formula	space group	functional	bulk modulus [GPa]
monoclinic La₂CoCu	P2₁/m, monoclinic	ML-DFT (r2SCAN)	45.2